Approximate values: calculated results with some random noise added.

Method: approximate r²SCAN; property: ΔE_m for 3D migration; structure: migration of the La interstitial in GaP (q=+3); value: about 0.9 eV.
The approximate HSE06 value of the E_mig within the (0 0 1) plane for migration of the Mn interstitial in rhombohedral YOF (#166, q=+2, unpaired electrons: 5) (remark: In r2SCAN the search met a form with two or more host atoms on other elements' sites, 2.6 eV under the path's top) is 3.8 eV.
For migration of the Sb interstitial in rutile SnO2 (#136, q=+5) (remark: In r2SCAN a form with the displaced host atom further from the guest, or the host further rearranged, lies up to 0.4 eV below the lowest compact form), the migration energy barrier along the [0 0 1] direction expected from approximate HSE06 is about 1.6 eV.
In the approximate r²SCAN description of vacancy-mediated Mg diffusion on the Mo sublattice in Mo, the ΔE_m for 3D migration is about 1.65 eV.
Question: For vacancy-mediated Ru diffusion on the Ir sublattice in Ir, what is the ΔE_m for 3D migration in approximate r²SCAN? Answer: 2.8 eV.
For vacancy-mediated O diffusion on the N sublattice in GaN (q=+2) (remark: The guest and the vacancy have formal charges of one sign, so they may repel, and be kept together only by the definition), approximate r²SCAN gives the E_mig within the (0 0 1) plane as about 4.32 eV.
